Machine-learning estimates, not calculations

formula & space group & system & theory & remark & result \\
\hline
zinc-blende InP & - & P_In substitutional defect adjacent to the Mn_In substitutional defect & ML-predicted HSE06 & - & binding energy (positive if they attract) (Mn_In(-1) + P_In(+2) → Mn_In–P_In(+1)) 0.71 eV \\
rutile TiO2 & - & Zn(Ti) diffusing via V(Ti) in charge state -6 & ML-estimated r2SCAN & - & hopping barrier for long-range diffusion 1.59 eV \\
zircon-type HfSiO4 & - & Al at a Si site next to Zr in place of one Si atom & surrogate HSE06 & shallow levels aren't counted & ε(+1/0) above the valence band maximum 0.36 eV \\
HfO2 & Pca21 & Mo_Hf substitutional defect with Zr occupying one Hf site as its nearest neighbour & surrogate HSE06 & shallow levels aren't counted & position of the 0/-1 level above the VBM 4.53 eV \\
4H-SiC & P63mc & complex of palladium at a silicon site and a S_Si substitution & ML-HSE06 & - & defect-pair binding energy for Pd_Si(0) + S_Si(+2) → Pd_Si–S_Si(+2) 0.27 eV \\
wurtzite GaN & P63mc & beryllium in place of one gallium atom paired with interstitial manganese & ML-predicted HSE06 & - & pair binding energy at total charge +1 2.06 eV \\
ceria (CeO2) & Fm-3m & As_Ce substitution next to I in place of one O atom & ML-HSE06 & - & association energy for As_Ce(+2) + I_O(+4) → As_Ce–I_O(+6) 0.9 eV \\
bixbyite In2O3 & - & Ca_In-Ti_In pair & ML-predicted HSE06 & shallow levels aren't counted & charge transition level (+1/0) below the conduction band minimum 2.23 eV \\
silicon & - & F interstitial paired with interstitial Si & ML-predicted HSE06 & - & binding energy at E_F = mid-gap 1.8 eV \\
zinc-blende GaP & F-43m & substitutional W on the Ga sublattice beside Cl at a P site & estimated HSE06 & - & binding energy for Cl_P(+2) + W_Ga(+1) → Cl_P–W_Ga(+3) -0.33 eV \\
wurtzite ZnO & P63mc & Be_Zn-I_O pair & surrogate HSE06 & - & defect-pair binding energy for Be_Zn(+1) + I_O(+2) → Be_Zn–I_O(+3) 0.89 eV \\
wurtzite AlN & - & C replacing a N atom paired with Sr replacing an Al atom & ML-HSE06 & - & binding energy (positive if they attract) (between neutral defects) 1.25 eV \\
GaAs & F-43m & vacancy-assisted Sr on Ga sites (with V_Ga) in the -4 charge state, zinc-blende & ML-predicted r2SCAN & - & hopping barrier for long-range diffusion 2.43 eV \\
baddeleyite (ZrO2) & - & nearest-neighbor pair of substitutional lithium on the zirconium sublattice and an Al_Zr substitution & surrogate HSE06 & shallow levels aren't counted & thermodynamic -2/-4 level above the valence band 2.18 eV \\
beta-Ga2O3 & C2/m & Ge on Ga's site next to interstitial K & ML-HSE06 & - & binding energy (attraction positive) for Ge_Ga(+1) + K_i(+1) → Ge_Ga–K_i(+2) -0.36 eV \\
bulk 2H-MoS2 & - & nearest-neighbor pair of a N_i interstitial and indium substituting for molybdenum & ML-HSE06 & - & binding energy for E_F pinned at the conduction band's bottom -0.15 eV \\
BN & F-43m & K atom at an interstitial site, q = +1, zinc-blende & surrogate HSE06 & - & migration barrier 1.88 eV \\
zinc-blende ZnSe & F-43m & complex of Mo replacing a Zn atom and Sn on the Zn site & ML-HSE06 & - & pair binding energy at total charge 0 0.32 eV \\
zinc-blende BAs & - & N occupying one As site immediately neighbouring a vacancy on the As sublattice & ML-HSE06 & shallow levels aren't counted & 0/-1 charge-state transition energy above the VBM 1.14 eV \\
zinc-blende SiGe & - & Al substituting for Si directly beside one H atom in an interstitial position, an ordered alloy & ML-HSE06 & shallow levels aren't counted & position of the 0/-2 level above the VBM 0.99 eV \\
GeO2 & - & La interstitial [+3], rutile & estimated r2SCAN & - & migration barrier 1.78 eV \\
Hf0.5Zr0.5O2 in hafnia's polar orthorhombic form, with Hf and Zr in alternate (001) planes & - & Fe substituting for Zr with F at an interstitial site as its nearest neighbour & surrogate HSE06 & shallow levels aren't counted & +1/0 transition level relative to the CBM (downward) 4.75 eV \\
α-Al2O3 & R-3c & Cu_Al-Fe_Al complex & surrogate HSE06 & shallow levels aren't counted & ε(-2/-3) referenced to the valence band edge 5.26 eV \\
WSe2 & P63/mmc & 0 state of P interstitial, bulk 2H & ML-HSE06 & - & diffusion barrier 1.02 eV \\